Estimates, from a fitted model

Columns: ML-estimated mean atomic volume [Å³]; ML-estimated thermal conductivity [W m⁻¹ K⁻¹]; ML-estimated melting point [K]; ML-estimated characteristic Debye temperature [kelvin]; ML-estimated modulus of compression [GPa]
Bi2I2KO7Tb is 18.62, 0.8, 1300, 219, 52
GaTe0.5S0.5 is 24.8, 4.1, 1100, 213, 39
MgHg5AsSeO10 is 14.81, 1.2, 1000, 222, 80
Ge2H2HoKO9S is 12.79, 1.7, 1100, 377, 54
EuNd3CoGa3Se11 is 24.8, 0.8, 1300, 221, 53
Be0.1Zn2.9N2 is 11.54, 6.1, 1500, 434, 150
potassium cerium copper selenide (KCe2CuSe4) is 27.3, 1.2, 1500, 202, 41
B11H12CO (Pca2_1, #29) is 9.33, 3.5, 510, 381, 15
Ba2InNdSe9Si2 is 28.2, 0.53, 1300, 203, 36
Si5Sn3 is 24.7, 33, 1000, 370, 72
Ho2H2C (P-3m1, #164) is 13.61, 4.8, 1700, 380, 90
CdGe3K2Se10W is 27.8, 0.65, 930, 173, 23
gallium cadmium iodide (Ga2CdI8) (C2/m, #12) is 40.8, 0.57, 560, 112, 12
barium cerium selenide (BaCeSe3) is 30.5, 1.0, 1600, 200, 49
Ag3OS3V is 21.1, 0.55, 950, 174, 33
Pd8Sb is 15.28, 23, 1500, 237, 170
CF3LiO3Se is 13.25, 1.2, 450, 255, 16
calcium copper oxide (Ca0.92Cu0.08O) is 13.69, 6.6, 2400, 600, 120
EuGe3Pd2 is 19.09, 11, 1300, 256, 90
ErISe is 33.7, 2.0, 1600, 155, 24
SrC6O3NH6V is 11.13, 1.7, 710, 337, 26
Ge6H5NOS4 is 18.18, 1.7, 610, 220, 16
Al2CaGe2O8 (C2/c, #15) is 13.59, 3.1, 1800, 457, 90
Al2Ba5F8Li2O5 is 14.74, 1.8, 1500, 350, 76